Machine-learning estimates for possibly hypothetical materials (not simulated directly).

Formula; Space group; Functional; Elastic constant C13 [GPa]
monoclinic MgLaCrZrO₆; No. 7; ML-r²SCAN+U; 124
Ti4CoC2; Cmcm; ML-DFT (r2SCAN); 100
triclinic TaNb₂VTe₈; No. 2; ML-DFT (r2SCAN); 15
ErCuW2O8; P-4m2; ML-DFT (r2SCAN); 93